Formula, Theory, Density [g/cm³]
a-Si0.65Al0.35OxNy (N/(N+O) = 0.28), an ML model of a learned potential, 2.67
amorphous Si0.76Al0.21Y0.03O1.511N0.246, an ML model of a learned potential, 2.53
amorphous Al0.66Ge0.34O1.386N0.189, an ML model of a learned potential, 3.35
amorphous Ga32Si23Te10Se35 (at.%), an ML model of a learned potential, 4.30
amorphous Ti56Mg26Ge18 oxide, an ML model of a learned potential, 4.00
amorphous Si75Mg14Cr11 oxide, an ML model of a learned potential, 2.38
amorphous Sb10Te24Se66 (at.%), an ML model of a learned potential, 4.89
amorphous Si26Ge12S62, an ML model of a learned potential, 1.95
amorphous Ta58Ga42 oxynitride with 30% N, an ML model of a learned potential, 6.09
amorphous (Al2O3)0.88(La2O3)0.12, an ML model of a learned potential, 3.50
amorphous Si30Ga11S46Ge13, an ML model of a learned potential, 2.67
amorphous Si0.95Sc0.05O1.536N0.293, an ML model of a learned potential, 2.42
amorphous As40Te40Se20 (at.%), an ML model of a learned potential, 5.02
amorphous Ga6Ge19Sb11Te43S21 (at.%), an ML model of a learned potential, 4.90
amorphous As51Te26Se23 (at.%), an ML model of a learned potential, 4.81
amorphous Y59Al23As18 oxide, an ML model of a learned potential, 4.52